These notes report only estimates from a machine-learned model of what the named methods would give, not calculations or measurements. Some random noise has been added.

The table lists the ML-r2SCAN best-site segregation energy (interface minus semiconductor interior) for substitutional magnesium on the Si site at the interface of Si(100) with an overlayer of TaS2 (remark: an idealized interface) as -3.2 eV.
Using ML-r2SCAN, we find that the interface segregation energy (lowest-energy interface site minus semiconductor bulk site) for an interstitial molybdenum atom at the buried interface of Sb-covered Si(110) (remark: an idealized interface) is about -0.48 eV.
With exchange and correlation described by ML-r2SCAN, the bulk-to-interface transfer energy (dopant energy at the best interface site minus that in the semiconductor) for one nickel atom in an interstitial position at the interface between amorphous Hf0.5Zr0.5O1.45N0.36 and Si(100) (remark: an idealized interface; a learned potential made the glass) is -0.61 eV.
Result for substitutional arsenic at the interface of Si(110) with an overlayer of Hf2Cu (remark: an idealized interface), ML-r2SCAN level, interface segregation energy (referenced to the dopant inside the semiconductor, negative if the best interface site attracts it): -0.9 eV.
The ML-r2SCAN functional places the segregation energy per dopant atom for the amorphous Ga0.7La0.3O1.5/Si(100) heterointerface hosting sulfur at a site normally held by Si (remark: an idealized interface; a learned potential made the glass) at -0.6 eV.
In the case of one niobium atom in an interstitial position where Hf2Cu meets Si(110) (remark: an idealized interface), the segregation energy per atom (most stable interface position minus a position inside the semiconductor) from ML-r2SCAN is -2.24 eV.
Using ML-r2SCAN, we find that the best-site segregation energy (interface minus semiconductor interior) for an interstitial hydrogen atom at the junction of amorphous Dy0.9Si0.1O1.55 and SiGe(100) (remark: an idealized interface; a learned potential made the glass) is -2.4 eV.
Turning to an extra zirconium atom between lattice sites at the interface that Si(100) forms with CuAl2 (remark: an idealized interface), the ML-r2SCAN best-site segregation energy (interface minus semiconductor interior) amounts to -2.72 eV.
The minimum segregation energy (interface minus semiconductor interior, at the most favourable site) obtained with ML-r2SCAN for the WC/Si(100) interface with one niobium atom in an interstitial position (remark: an idealized interface) is -1.1 eV.
Next is a single cobalt interstitial at the buried interface of Ni3Si-covered SiGe(100) (remark: an idealized interface), where ML-r2SCAN puts the segregation energy (dopant energy at the best interface site minus that inside the semiconductor) at -2.7 eV.
The dopant segregation energy (best interface site relative to the semiconductor interior, negative if the interface is preferred) obtained with ML-r2SCAN for the zirconium interstitial at the interface of Si(100) with an overlayer of YRh (remark: an idealized interface) is -2.7 eV.
[ML-r2SCAN] The segregation energy (dopant energy at the best interface site minus that inside the semiconductor) for indium occupying one Si site at an interface site in the Ni3Ge/Si(100) stack (remark: an idealized interface) is about -1.30 eV.
The entry for an extra zirconium atom between lattice sites in the interfacial region of Ni3Ge (Cu3Au type)/Ge(110) (remark: an idealized interface) records the ML-r2SCAN segregation energy (best interface site versus semiconductor bulk, negative values favour pile-up) as -3.38 eV.
